Estimates, from a fitted model

For each compound: ML-estimated C44 [GPa]; ML-estimated Debye temperature [K]
InZn3Mg6Sb7 is 15 220
Cs2SCl6 is 8 150
CoAl4Mn3 is 130 540
Pd10Co is 90 290
MnC2 is 32 530
ZrBe2 is 90 550
Ca3BaTe3O10 is 24 290
Al0.74Pt3.26 is 90 260
LuFe3Ca2O8 is 77 500
Be2GeS4 is 41 450
Mn0.1Co0.9 is 130 440
Hf0.75Zr0.25 is 49 230
Ta3Al is 43 240
YFe4As0.24Al7.76 is 66 520
CaNaCsBr4 is 6.0 150
Ir7Mn2TiSc is 150 330
MnCr4 is 100 550
LiScF4 is 39 490
ErVSi2Pb4O12 is 34 300
bromine monochloride (BrCl) is 4.5 130
ordered K0.5Rb0.5Br is 4.4 150
VNbCr is 51 400
DyBa3Cl9 is 11 210
Cs2Se is 4.9 110